Learned estimates of DFT results for real and hypothetical materials (not first-principles results)

Q: What does ML-DFT-r2SCAN give for Pb2AlOsO6 in P21?
A: The me* is 1.96 m₀.

Task: estimate the ML-r2SCAN+rVV10 with HSE06 band edges result for a ZnTe (110) [F-43m]/CaMg2Sb2 (0001) [P-3m1] stack.
Answer: ΔEv (ZnTe relative to CaMg2Sb2) -0.67 eV

Task: estimate the ML-DFT-r2SCAN result for BaGe8Mn2Ni14Sr7 in #194.
Answer: average linear thermal expansion coefficient at room temperature 13.7 10⁻⁶/K

Task: estimate the ML-DFT-HSE06 result for Ag2F11SbXe in #15.
Answer: predicted band gap 1.49 eV